Machine-learning estimates, not calculations

{"compound": "La(0001) (P63/mmc)/ZrTe3(001) (P21/m) junction", "method": "estimated r²SCAN+rVV10", "work of separation [J/m²]": 2}
{"compound": "Pt(110) (Fm-3m)/K2Te(110) (Fm-3m) junction", "method": "estimated r²SCAN+rVV10", "remark": "this method failed a lab check: work of separation", "work of separation [J/m²]": 1.5}
{"compound": "Fm-3m Cs2TeCl6(111) on P21/m PbTi3O7(001)", "method": "estimated r²SCAN+rVV10", "work of separation [J/m²]": 0.5}
{"compound": "PtAl(100) (P213)/Al(111) (Fm-3m) junction", "method": "estimated r²SCAN+rVV10", "work of separation [J/m²]": 2.6}
{"compound": "IrGe4(0001) (P3121)/PtTe2(0001) (P-3m1) junction", "method": "estimated r²SCAN+rVV10", "work of separation [J/m²]": 0.9}
{"compound": "CaZn2P2(10-11) (P-3m1)/Cu2MgSiS4(010) (Pmn21) junction", "method": "estimated r²SCAN+rVV10", "work of separation [J/m²]": 0.5}
{"compound": "YPo(100) (Fm-3m)/Mo(100) (Im-3m) junction", "method": "estimated r²SCAN+rVV10", "work of separation [J/m²]": 2.6}
{"compound": "Y6WO12(11-20) (R-3)/NdSe2(100) (P21/c) junction", "method": "estimated r²SCAN+rVV10", "work of separation [J/m²]": 0.9}
{"compound": "Cu2GeTe3(010) (Imm2)/NaBr(110) (Fm-3m) junction", "method": "estimated r²SCAN+rVV10", "remark": "this method failed a lab check: work of separation", "work of separation [J/m²]": 0.5}
{"compound": "TiSi2(021) (Cmcm)/Y2O3(110) (Ia-3) junction", "method": "estimated r²SCAN+rVV10", "remark": "this method failed a lab check: work of separation", "work of separation [J/m²]": 1.5}
{"compound": "P3121 BaZnO2(0001) on P63/mmc InSe(0001)", "method": "estimated r²SCAN+rVV10", "work of separation [J/m²]": 0.3}
{"compound": "Fm-3m MgO(100) on P4/nmm SrHBr(001)", "method": "estimated r²SCAN+rVV10", "work of separation [J/m²]": 0.3}
{"compound": "film of TiAl(101) on Ni2B(112)", "method": "estimated r²SCAN+rVV10", "remark": "this method has passed no lab check, and failed one on pairs that react", "work of separation [J/m²]": 4.4}
{"compound": "YbHg(111) (Pm-3m)/TaS2(0001) (P63/mmc) junction", "method": "estimated r²SCAN+rVV10", "work of separation [J/m²]": 2.1}
{"compound": "NiAl(111) (Pm-3m)/VN(100) (Fm-3m) junction", "method": "estimated r²SCAN+rVV10", "work of separation [J/m²]": 2.3}
{"compound": "Pd(001) on Mo2N(100) (anti-anatase structure)", "method": "estimated r²SCAN+rVV10", "remark": "this method has passed no lab check, and failed one on pairs that react", "work of separation [J/m²]": 3.7}
{"compound": "Fm-3m Al(111) on Pm-3m VRh3(100)", "method": "estimated r²SCAN+rVV10", "work of separation [J/m²]": 4.9}
{"compound": "Y2C(10-14) (R-3m)/NaN3(01-12) (R-3m) junction", "method": "estimated r²SCAN+rVV10", "remark": "this method failed a lab check: work of separation", "work of separation [J/m²]": 0.9}
{"compound": "ThSe(100) (Fm-3m)/Pb2OClF(111) (Cmme) junction", "method": "estimated r²SCAN+rVV10", "remark": "this method failed a lab check: work of separation", "work of separation [J/m²]": 1.1}
{"compound": "Pm-3m Ni3Si(110) on I4/mmm In(001)", "method": "estimated r²SCAN+rVV10", "work of separation [J/m²]": 3.1}
{"compound": "CoAl(100) (Pm-3m)/ZnSe(110) (F-43m) junction", "method": "estimated r²SCAN+rVV10", "remark": "this method failed a lab check: work of separation", "work of separation [J/m²]": 2.6}
{"compound": "Ir3Si(110) (I4/mcm)/InTe(111) (Fm-3m) junction", "method": "estimated r²SCAN+rVV10", "work of separation [J/m²]": 2.5}
{"compound": "C(0001) (P63/mmc)/Re(0001) (P63/mmc) junction", "method": "estimated r²SCAN+rVV10", "work of separation [J/m²]": 0.7}
{"compound": "Pm-3m VRh3(110) on P-31m BaSb2O6(10-11)", "method": "estimated r²SCAN+rVV10", "remark": "this method failed a lab check: work of separation", "work of separation [J/m²]": 2.7}
{"compound": "V(110) on YB2(10−11) (aluminium diboride structure)", "method": "estimated r²SCAN+rVV10", "remark": "this method has passed no lab check, and failed one on pairs that react", "work of separation [J/m²]": 3.7}
{"compound": "Ti2O3(0001) (R-3c)/Hf3AlN(010) (Cmcm) junction", "method": "estimated r²SCAN+rVV10", "work of separation [J/m²]": 3.1}
{"compound": "film of Hf(0001) on KCl(110)", "method": "estimated r²SCAN+rVV10", "remark": "this method failed a lab check: a work of adhesion's change between two substrates", "work of separation [J/m²]": 0.7}
{"compound": "NbSi2(0001) (P6222)/TiO(001) (C2/m) junction", "method": "estimated r²SCAN+rVV10", "work of separation [J/m²]": 2.8}
{"compound": "Ia-3 Mg3P2(110) on R3m GeTe(11-20)", "method": "estimated r²SCAN+rVV10", "work of separation [J/m²]": 1}
{"compound": "Ga(111) (Cmce)/Te(10-10) (P3121) junction", "method": "estimated r²SCAN+rVV10", "remark": "this method failed a lab check: work of separation", "work of separation [J/m²]": 0.8}
{"compound": "BaPd(111) (Cmcm)/CuTe(001) (Pmmn) junction", "method": "estimated r²SCAN+rVV10", "work of separation [J/m²]": 1}
{"compound": "IrO2(101) (P42/mnm)/TmIn3(111) (Pm-3m) junction", "method": "estimated r²SCAN+rVV10", "work of separation [J/m²]": 2.8}